A fitted model's guesses

## SrSn (#63)
ML-PBEsol + SOC results
resistivity ρ at 300 K: 46 μΩ·cm

## V2Fe2Se7 (#55)
ML-r²SCAN+rVV10 results
incompressibility: 34 GPa

## (110) Pt3Sn2Se2 surface (#199)
ML-DFT-r2SCAN results
E_ads(O) from r2SCAN: 0.9 eV

## wurtz-stannite Ag2CdSnS4
ML-r²SCAN+rVV10 results
modulus of elasticity in shear: 13 GPa

## Al(100) grown on Fe(110)
ML-r²SCAN+rVV10 results
remark: this method failed a lab check
work of interfacial separation: 3.9 J m-2

## Al(100)/In5Cl9(01-12) interface
ML-r²SCAN+rVV10 with HSE06 band edges results
remark: this method failed a lab check
Schottky barrier height for electrons: 0.8 eV

## InTi3N5 (#194)
ML-DFT-r2SCAN results
remark: without LO-TO splitting
highest phonon wavenumber at q = 0 (without LO–TO splitting): 794 cm-1

## Ba2TaNiS5 (#4)
ML-DFT-r2SCAN results
estimated band gap: 0.2 eV

## TiSe2/monolayer Bi2Te3
ML-r²SCAN+rVV10 results
unrelaxed work of adhesion: 0.3 J m-2

## RhAsSe (#4)
ML-r²SCAN+rVV10 results
remark: without LO-TO splitting
highest phonon wavenumber at q = 0 (without LO–TO splitting): 294 cm-1

## MgTa4P2 (P42/mnm), (100) surface
ML-RPBE results
E_ads(N) from RPBE: -1.8 eV

## interface between AuPb3 and AlN(10-10)
ML-DFT-r2SCAN results
γ_int: 2.0 J m-2

## amorphous As80Mg20 oxynitride with 32% N
ML-DFT-r2SCAN results
remark: a learned potential made the glass
estimated band gap E_g including band-tail states: 2.5 eV

## (213) LaIr2P2 surface (#139)
ML-DFT-r2SCAN results
workfunction: 3.8 eV

## (110) LuZrCP surface (#123)
ML-DFT-r2SCAN results
workfunction: 4.1 eV

## bilayer TaPd2Se2
ML-r²SCAN+rVV10 results
remark: this method failed a lab check
interlayer separation energy: 0.38 J m-2